Estimates for ideal, clean interfaces

Pm-3m ScPt3(110)/P63/mmc MgMoN2(0001) junction by surrogate r2SCAN+rVV10 (remark: this method failed a lab check: work of separation) => interface separation energy 2.95 J m-2